Machine-learning estimates, not calculations

## hexagonal boron nitride (space group #194), migration of the cobalt interstitial, hexagonal, triply positive
estimated HSE06 results
migration barrier: 0.85 eV

## rhombohedral lithium tantalate (space group #161), migration of the bromine interstitial, rhombohedral, singly positive
estimated HSE06 results
migration barrier: 1.09 eV

## zinc telluride, vacancy-assisted diffusion of substitutional zirconium on zinc sites, net charge 0
estimated HSE06 results
migration barrier: 1.57 eV

## zinc selenide, migration of the sulfur interstitial, doubly positive
estimated r2SCAN results
migration barrier: 0.9 eV

## ZrO2 (space group P21/c), Fe migration by the interstitial mechanism, monoclinic, charge +2
ML-HSE06 results
migration barrier: 3.04 eV

## SnO (space group P4/nmm), Ta migration by the interstitial mechanism, tetragonal, charge +5
ML-estimated r2SCAN results
migration barrier: 1.48 eV

## cubic boron arsenide (space group #216), vacancy-assisted diffusion of substitutional zirconium on boron sites, zinc-blende, doubly negative
surrogate r2SCAN results
migration barrier: 3.65 eV

## trigonal lanthana (space group #164), migration of the bromine interstitial, hexagonal, triply positive
estimated r2SCAN results
migration barrier: 1.51 eV

## monoclinic hafnia (space group #14), vacancy-assisted diffusion of substitutional nitrogen on oxygen sites, monoclinic, singly positive
ML-predicted HSE06 results
migration barrier: 2.31 eV

## cubic calcium fluoride (space group #225), migration of the tantalum interstitial, fluorite-type, net charge +5
surrogate r2SCAN results
migration barrier: 3.21 eV

## cubic tantalum carbide (space group #225), vacancy-assisted diffusion of substitutional germanium on tantalum sites, rock-salt
estimated r2SCAN results
migration barrier: 4.57 eV

## rhombohedral yttrium oxyfluoride (space group #166), migration of the gold interstitial, rhombohedral, singly positive
surrogate r2SCAN results
migration barrier: 1.31 eV

## silicon, migration of the vanadium interstitial, triply positive
ML-r2SCAN results
migration barrier: 1.33 eV

## LaAlO3 (space group R-3c), Ni migration by the interstitial mechanism, rhombohedral, charge 0
ML-estimated HSE06 results
migration barrier: 1.26 eV

## cubic silicon carbide (space group #216), vacancy-assisted diffusion of substitutional copper on carbon sites, 3C, singly positive
ML-predicted HSE06 results
migration barrier: 4.8 eV

## monoclinic gallium(III) oxide (space group #12), vacancy-assisted diffusion of substitutional selenium on oxygen sites, β-phase, doubly positive
ML-r2SCAN results
migration barrier: 2.34 eV